Predictions of a model fitted to DFT for real and hypothetical materials (not simulated directly):

With ML-r2SCAN with HSE06 band edges, we obtain for Cd-site Li (LiCd) in AcCdSbO (space group P4/nmm, No. 129) (at the defect's most favorable μ limit) (remark: further charges may be stable) a formation energy (E_F = E_g/2) of -0.38 eV. With ML-r2SCAN+rVV10 with HSE06 band edges, we obtain for a vacant S site (VS) in Ag2In2Te3S (space group C2, No. 5) (at the defect's most favorable μ limit) (remark: further charges may be stable) a formation energy (E_F = E_g/2) of 1.22 eV. With ML-r2SCAN+rVV10 with HSE06 band edges, we obtain for Se-site O (OSe) in BaAg2SnSeS3 (space group P1, No. 1) (at the defect's most favorable μ limit) (remark: further charges may be stable) a formation energy (E_F = E_g/2) of 1.24 eV. With ML-r2SCAN with HSE06 band edges, we obtain for Li on Cd's site in Mg2CdZnS4 (space group I-42m) (in the growth that favours it most) (remark: further charges may be stable) a formation energy (E_F = E_g/2) of 0.26 eV. With ML-r2SCAN with HSE06 band edges, we obtain for O-site C (CO) in PbTiO3 (lead titanium oxide) (space group I4/m, No. 87) (at the defect's most favorable μ limit) (remark: further charges may be stable) a formation energy (E_F = E_g/2) of 4.20 eV. Calculations on interstitial H (H_i) in Ti3SnO8 (space group P2, No. 3) with an ML model of the study of a defect (r2SCAN, against HSE06's band edges) (remark: further charges may be stable) yield a ΔH_f of the defect at E_F = E_VBM + E_g/2 in its most favorable growth limit of -0.56 eV. With ML-r2SCAN+rVV10 with HSE06 band edges, we obtain for Zr-site Nb (NbZr) in Hf3ZrS8 (space group R-3m, No. 166) (at the defect's most favorable μ limit) (remark: further charges may be stable) a formation energy (E_F = E_g/2) of 0.44 eV. With ML-r2SCAN with HSE06 band edges, we obtain for Mg-site Sc (ScMg) in MgCa2O3 (space group Imm2, No. 44) (at the defect's most favorable μ limit) (remark: further charges may be stable) a formation energy (E_F = E_g/2) of -1.26 eV. With ML-r2SCAN+rVV10 with HSE06 band edges, we obtain for S-site F (FS) in NbS4 (space group C2/c, No. 15) (at the defect's most favorable μ limit) (remark: further charges may be stable) a formation energy (E_F = E_g/2) of 0.57 eV. With ML-r2SCAN with HSE06 band edges, we obtain for C on N's site in LaMg2NbN4 (space group Pmn21) (in the growth that favours it most) (remark: further charges may be stable) a formation energy (E_F = E_g/2) of 1.75 eV. Calculations on Se-site Sb (SbSe) in ZnPSe (space group P2_13, No. 198) (at the defect's most favorable μ limit) with ML-r2SCAN with HSE06 band edges (remark: further charges may be stable) yield a formation energy (E_F = E_g/2) of 1.12 eV. With ML-r2SCAN with HSE06 band edges, we obtain for P-site Mo (MoP) in In3GaP4 (space group P-43m, No. 215) (at the defect's most favorable μ limit) (remark: further charges may be stable) a formation energy (E_F = E_g/2) of 3.39 eV.